Neither calculated nor measured, every value below is a machine-learned model's estimate of what the named method would find. Some random noise has been added.

The ML-estimated HSE06 number for the neutral binding energy (referenced to the two isolated neutral defects, positive if pairing is favoured) of the nearest-neighbour configuration of a single Zn atom replacing W and one N atom in an interstitial position in bulk 2H-WSe2 is 1.02 eV.
The pair binding energy for CaF2 containing interstitial N and Pd on the Ca sublattice as nearest neighbours (remark: all defects neutral), according to ML-estimated HSE06, is about 7.02 eV.
ML-estimated HSE06 puts the pair dissociation energy (energy needed to split the neutral pair into isolated neutral defects) for Ga occupying one La site and Bi at a site normally held by La in adjacent positions in the La2O3 (P-3m1) lattice at 0.6 eV.
The pair binding energy that ML-estimated HSE06 assigns to Y occupying one Si site and the Si monovacancy on neighbouring sites in β-Si3N4 (remark: all defects neutral) is 3.20 eV.
At the ML-estimated HSE06 level, the defect-defect binding energy for the nearest-neighbour configuration of the P_Ga substitutional defect and the Na interstitial in zinc-blende GaAs (remark: all defects neutral) is 0.6 eV.
The association energy (energy released on pairing, with all species neutral) obtained with ML-estimated HSE06 for one As atom in place of a host O atom and the Zn-on-Al substitution on neighbouring sites in θ-Al2O3 is 2.2 eV.
With ML-estimated HSE06, the binding energy (neutral pair relative to its separate neutral parts, positive if bound) for a defect pair in hafnon, HfSiO4 with Au on the Si sublattice next to an interstitial F atom is 2.5 eV.
We report the ML-estimated HSE06 pairwise binding energy for the Cl interstitial next to the S_O substitutional defect in BeO (P63mc) (remark: all defects neutral) as -0.3 eV.
The ML-estimated HSE06 number for the neutral complex binding energy of a vacant O site in anatase TiO2 after capturing interstitial Fe is 0.2 eV.
Our ML-estimated HSE06 estimate of the pair binding energy (neutral charge states, negative if unbound) for HfO2 (P21/c) containing a single P atom replacing Hf and an extra vanadium atom between lattice sites as nearest neighbours is 3.98 eV.
The ML-estimated HSE06 data give the neutral-pair binding energy (positive when the pair is more stable than its separate neutral parts) for the As_Te substitutional defect and interstitial Cu in adjacent positions in the CdTe lattice as 1.6 eV.
The entry for an interstitial Li atom next to the As_F substitutional defect in fluorite CaF2 records the ML-estimated HSE06 neutral-pair binding energy (positive when the pair is more stable than its separate neutral parts) as about 4.5 eV.
This section concerns the nearest-neighbour configuration of a single Sc atom replacing Si and a single C vacancy in 4H-SiC, whose neutral-pair binding energy (positive when the pair is more stable than its separate neutral parts) in ML-estimated HSE06 is 4.02 eV.
